According to ML-r2SCAN+rVV10, a Cu₃Au(111) coating on ZrN(001) (remark: this method failed a lab check) has a work of separation of 2.39 J m⁻².
At the ML-r2SCAN+rVV10 level, a Na(110) coating on polar orthorhombic hafnia-structured ZrO₂(110) (remark: this method failed a lab check) shows a work of separation of 0.97 J m⁻².
At the ML-r2SCAN+rVV10 level, Nb(110) on B-ended ZrB2(0001) (aluminium diboride structure) (remark: this method failed a lab check) shows a work of separation of 6.52 J m⁻².
At the ML-r2SCAN+rVV10 level, a TiN(001) coating on BaSO₄(001) (remark: this method failed a lab check) shows a work of separation of 0.53 J m⁻².
According to ML-r2SCAN+rVV10, an In(101) coating on BaO(110) (remark: this method failed a lab check) has a work of separation of 1.11 J m⁻².
At the ML-r2SCAN+rVV10 level, a Sr(111) coating on WO₃(001) (remark: this method failed a lab check) shows a work of separation of 3.04 J m⁻².
According to ML-r2SCAN+rVV10, TiN(001) on NbC(110) (rock salt structure) (remark: this method failed a lab check) has a work of separation of 2.70 J m⁻².
According to ML-r2SCAN+rVV10, a Cu(111) coating on MgF₂(101) (remark: this method failed a lab check) has a work of separation of 0.49 J m⁻².
According to ML-r2SCAN+rVV10, a Ga(010) coating on LaAlO₃(101̄4) (remark: this method failed a lab check) has a work of separation of 1.03 J m⁻².
According to ML-r2SCAN+rVV10, a Co(0001) coating on CaF₂(110) (remark: this method failed a lab check) has a work of separation of 0.55 J m⁻².
According to ML-r2SCAN+rVV10, an AgMg(110) coating on MgTiO₃(101̄4) (remark: this method failed a lab check) has a work of separation of 1.05 J m⁻².
At the ML-r2SCAN+rVV10 level, a Zr(0001) coating on TaC(001) (remark: this method failed a lab check) shows a work of separation of 3.61 J m⁻².
According to ML-r2SCAN+rVV10, a Sb(0001) coating on YAlO₃(100) (remark: this method failed a lab check) has a work of separation of 0.43 J m⁻².
At the ML-r2SCAN+rVV10 level, a Pb(001) coating on Ta₂O₅(110) (remark: this method failed a lab check) shows a work of separation of 0.51 J m⁻².
At the ML-r2SCAN+rVV10 level, a Ta(110) coating on B-ended ZrB₂(0001) (remark: this method failed a lab check) shows a work of separation of 6.59 J m⁻².
At the ML-r2SCAN+rVV10 level, a La(001) coating on NbSi₂(0001) (remark: this method failed a lab check) shows a work of separation of 2.73 J m⁻².
At the ML-r2SCAN+rVV10 level, a NiAl(110) coating on LaOCl(001) (remark: this method failed a lab check) shows a work of separation of 0.26 J m⁻².
According to ML-r2SCAN+rVV10, a Co(0001) coating on Mo₂N(001) (remark: this method failed a lab check) has a work of separation of 3.66 J m⁻².
According to ML-r2SCAN+rVV10, a Re(0001) coating on Ti-ended Ti₃SiC₂(0001) (remark: this method failed a lab check) has a work of separation of 5.25 J m⁻².
According to ML-r2SCAN+rVV10, Mo(110) on Zr-ended Zr2SnC(0001) (211 MAX structure) (remark: this method failed a lab check) has a work of separation of 4.48 J m⁻².
According to ML-r2SCAN+rVV10, a Cd(0001) coating on Sr-ended SrZrO₃(010) (remark: this method failed a lab check) has a work of separation of 0.66 J m⁻².
At the ML-r2SCAN+rVV10 level, a Cu(111) coating on ZrSi₂(001) (remark: this method failed a lab check) shows a work of separation of 2.92 J m⁻².
At the ML-r2SCAN+rVV10 level, a Fe(110) coating on B-ended AlB₂(101̄4) (remark: this method failed a lab check) shows a work of separation of 3.76 J m⁻².
According to ML-r2SCAN+rVV10, a Cu₃Au(111) coating on baddeleyite-structured ZrO₂(001) (remark: this method failed a lab check) has a work of separation of 0.99 J m⁻².